Machine-learning estimates, not calculations

compound	functional	remark	work of separation [J/m²]
P213 CoSi(100) on I4/m Nb4N5(001)	estimated r²SCAN+rVV10	-	2.8
A15 Cr3Si(110)/cubic GaP(110) interface	estimated r²SCAN+rVV10	this method failed a lab check: work of separation	3.6
body-centered tetragonal In(101)/hexagonal SrCuAs(0001) interface	estimated r²SCAN+rVV10	this method failed a lab check: work of separation	1.2
tetragonal NbPd3(112)/α-Cr2O3(01-12) interface	estimated r²SCAN+rVV10	this method failed a lab check: work of separation	2.6